Estimated by a model fitted to DFT

Crystal & Symmetry & Case & Functional & Remark & Result \\
\hline
Si & - & Nb on interstitial sites with charge +1, diamond-cubic & ML-estimated HSE06 & - & migration barrier 2.1 eV \\
α-quartz SiO2 & P3221 & one Al atom in place of a host Si atom as a nearest neighbour of Re at a site normally held by Si & ML-estimated HSE06 & - & pair binding energy for a Fermi level at the valence band's top 0.77 eV \\
SiC & F-43m & interstitial Co atoms carrying total charge +2, 3C & estimated HSE06 & - & diffusion barrier 2.52 eV \\
rutile SnO2 & - & Ga replacing a Sn atom paired with Te in place of one O atom & ML-HSE06 & shallow levels aren't counted & +3/+1 thermodynamic level below the CBM 1.62 eV \\
monoclinic ZrO2 & - & 1NN complex of one S atom in place of a host O atom with a single In atom replacing Zr & surrogate HSE06 & - & charge-conserving binding energy for In_Zr(+1) + S_O(+6) → In_Zr–S_O(+7) 1.25 eV \\
BN & - & +1 state of K on interstitial sites, hexagonal & ML-r2SCAN & - & long-range migration barrier 0.29 eV \\
monoclinic HfO2 & - & Ba in place of one Hf atom paired with La on the Hf site & ML-HSE06 & - & equilibrium binding energy at mid-gap -0.08 eV \\
calcium fluoride & Fm-3m, No. 225 & interstitial vanadium diffusion, fluorite-type, +1 charge state & ML-DFT-r2SCAN & - & migration barrier 1.61 eV \\
α-Al2O3 & - & complex of the C_i defect and substitutional Fe on the Al site at nearest-neighbour separation & ML-HSE06 & - & binding energy of the pair in charge state -2 0.75 eV \\
β-Ga2O3 & - & one Ga atom in an interstitial position adjacent to Mg occupying one Ga site & ML-predicted HSE06 & - & binding energy with pair and constituents neutral 4.17 eV \\
alpha-GaN & - & substitutional hafnium impurity at the gallium site adjacent to a vanadium interstitial & surrogate HSE06 & - & E$_{bind}$ (Hf$_\text{Ga}^{•}$ + vanadium$_\text{i}^{•••}$ -> (Hf$_\text{Ga}$-vanadium$_\text{i}$)$^{••••}$, isolated defects minus complex) -1.31 eV \\
bixbyite In2O3 & Ia-3 & Re on In's site next to interstitial K & surrogate HSE06 & - & binding energy of the +4 complex -1.03 eV \\
wurtzite AlN & - & 0 state of interstitially diffusing Mn & ML-estimated r2SCAN & - & activation energy for migration 1.18 eV \\
tetragonal SnO & - & C atom occupying an O site next to a Sn vacancy & ML-predicted HSE06 & shallow levels aren't counted & location of ε(+4/+3) above the valence band edge 0.24 eV \\
zinc-blende GaAs & F-43m & Zn-on-Ga substitution adjacent to one Mo atom in place of a host Ga atom & ML-estimated HSE06 & - & association energy for Mo_Ga(0) + Zn_Ga(-1) → Mo_Ga–Zn_Ga(-1) 0.07 eV \\
zinc-blende InP & - & W in interstitial configuration [+2] & surrogate HSE06 & - & activation energy for migration 1.33 eV \\